Surrogate-model predictions

PrHg (111) on a Ta5N6 (0001) substrate; surrogate r²SCAN+rVV10; work of separation: 3.22 J/m²
bcc W (100) on a MnF2 (100) substrate; surrogate r²SCAN+rVV10 (remark: this method failed a lab check: work of separation); work of separation: 1.92 J/m²
VH2 (110) on a CrN (100) substrate; surrogate r²SCAN+rVV10 (remark: this method failed a lab check: work of separation); work of separation: 2.64 J/m²
Be(0001) on B-ended ZrB2(0001) (aluminium diboride structure); surrogate r²SCAN+rVV10 (remark: this method has passed no lab check, and failed one on pairs that react); work of separation: 3.97 J/m²
Ag (001)–Zr-terminated SrZrO3 (101) interface; surrogate r²SCAN+rVV10 (remark: this method failed a lab check: a work of adhesion's change between two substrates); work of separation: 1.05 J/m²
TaIr3 (111) on a Bi2Te2Se (0001) substrate; surrogate r²SCAN+rVV10 (remark: this method failed a lab check: work of separation); work of separation: 1.56 J/m²
Re (10-10) on a NaInSe2 (10-11) substrate; surrogate r²SCAN+rVV10 (remark: this method failed a lab check: work of separation); work of separation: 1.97 J/m²
Ni3C (01-12) on a CeO2 (111) substrate; surrogate r²SCAN+rVV10 (remark: this method failed a lab check: work of separation); work of separation: 2.02 J/m²